Machine-learning estimates, not calculations

[ML-estimated HSE06] TiO2 (space group I41/amd), Co atom at an interstitial site with charge +1, anatase: diffusion barrier = 0.83 eV
[ML-predicted HSE06] MgO (space group Fm-3m), Sn(Mg) diffusing via V(Mg) in the -2 charge state, rock-salt: migration barrier = 2.37 eV
[ML-predicted HSE06] fluorite CaF2, Cu on Ca's site next to Si on Ca's site: energy released by the reaction Cu_Ca(+1) + Si_Ca(+2) → Cu_Ca–Si_Ca(+3) = 0.26 eV
[surrogate HSE06] monoclinic ZrO2, first-neighbour pair formed by Lu occupying one Zr site and a single In atom replacing Zr: binding energy (positive if they attract) (between neutral defects) = 1.11 eV
[ML-estimated HSE06] 2H-MoS2, Li_Mo-Se_S complex (remark: shallow levels aren't counted): -2/-3 level, VBM-referenced = 1.11 eV
[surrogate r2SCAN meta-GGA] 4H-carborundum, migration of the vanadium interstitial, q = 0: migration barrier = 2.68 eV
[surrogate HSE06] bixbyite In2O3, F on O's site next to S on O's site (remark: shallow levels aren't counted): E_C − ε(+5/+3) = 2.07 eV
[surrogate HSE06] wurtzite GaN, first-neighbour pair formed by one Mn atom in an interstitial position and the Be interstitial: binding energy (attraction positive) for Be_i(+2) + Mn_i(0) + e⁻ → Be_i–Mn_i(+1) = 0.76 eV
[surrogate HSE06] cubic BN (space group F-43m), vanadium interstitial defect paired with a Re substitutional on B: binding energy of the complex (Fermi level at the valence band maximum, positive = bound) = -2.67 eV
[estimated HSE06] C (space group Fd-3m), Ni atom at an interstitial site beside a C interstitial: charge-conserving binding energy for C_i(0) + Ni_i(+1) → C_i–Ni_i(+1) = 2.56 eV
[ML-predicted HSE06] zinc-blende InP, first-neighbour pair formed by a single In vacancy and Te occupying one P site: pair binding energy (Te_P(+1) + v_In(-1) → Te_P–v_In(0)) = 1.17 eV
[ML-HSE06] zinc-blende GaAs, Al_Ga-In_Ga complex: binding energy (attraction positive) for Al_Ga(0) + In_Ga(0) → Al_Ga–In_Ga(0) = -0.01 eV
[estimated r2SCAN] Sc2O3 (space group Ia-3), substitutional C on the O sublattice diffusing with a O vacancy in charge state -2, bixbyite: migration barrier = 2.96 eV
[ML-estimated r2SCAN] zinc-blende GaP, substitutional F on the P sublattice diffusing with a P vacancy in the +1 charge state: activation energy for migration = 2.63 eV
[estimated HSE06] Ge (space group Fd-3m), Ag interstitial carrying total charge 0, diamond-cubic: migration barrier = 0.33 eV
[ML-predicted HSE06] β-Si3N4, Y on Si's site next to Zr on Si's site: binding energy (positive if they attract) (Y_Si(-1) + Zr_Si(-1) → Y_Si–Zr_Si(-2)) = -0.31 eV